Machine-learning estimates, not calculations

According to ML-predicted r2SCAN+rVV10, a cubic Pd₁₆S₇ (110)/tetragonal HgI₂ (001) stack (remark: this method failed a lab check: work of separation) has an ideal work of separation (W_sep) of 1.1 J m⁻².
According to ML-predicted r2SCAN+rVV10, a face-centered cubic Pt (111)/cubic TiW (100) [bcc (100)] stack has an ideal work of separation (W_sep) of 5.7 J m⁻².
According to ML-predicted r2SCAN+rVV10, Fm-3m Th(111) on C2/c ZnSiO3(100) (remark: this method failed a lab check: work of separation) has an ideal work of separation (W_sep) of 2.4 J m⁻².
According to ML-predicted r2SCAN+rVV10, the Ba (110)/SiO₂ (100) (rutile structure) interface (remark: this method failed a lab check: a work of adhesion's change between two substrates) has a separation work of 1 J m⁻².
According to ML-predicted r2SCAN+rVV10, the Ir (111)/Li₃PO₄ (110) (lithiophosphate type) interface (remark: this method failed a lab check: a work of adhesion's change between two substrates) has a separation work of 0.7 J m⁻².
At the ML-predicted r2SCAN+rVV10 level, a face-centered cubic Rh (100)/tetragonal Sr₂Nb₅O₉ (001) stack shows an ideal work of separation (W_sep) of 2.3 J m⁻².
At the ML-predicted r2SCAN+rVV10 level, a hexagonal TaS₂ (0001)/hexagonal close-packed Os (101̄1) stack shows an ideal work of separation (W_sep) of 2.1 J m⁻².
At the ML-predicted r2SCAN+rVV10 level, a cubic TmAu (100)/NaCl-type ErAs (100) stack shows an ideal work of separation (W_sep) of 2 J m⁻².